At the ML-r2SCAN level, As1 Mn3 (space group Fm-3m) shows a small-sphere absorption in water over the 700–1350 nm range of 5.81 μm²/μm³.

According to ML-r2SCAN, Sr5Ga2Bi (space group I4/mcm) has a sound velocity vT (shear mode) of 1.99 km s⁻¹.